A fitted model's guesses for real and hypothetical materials

ML-r²SCAN+rVV10 run on Bi₂Ba₉Te₆ (space group P2₁/c) finished: density ρ = 5.31 g/cm^3
ML-r2SCAN run on Mg3Sc3Ga8Pd13Au3 (space group P3m1) finished: density ρ = 9.5 g/cm^3
ML-r²SCAN+rVV10 run on MgYKCl₆ (space group P321) finished: density ρ = 2.35 g/cm^3
ML-HSE06 run on La₂Sn₂O₇ (lanthanum stannate) (space group C2/c) finished: density ρ = 6.04 g/cm^3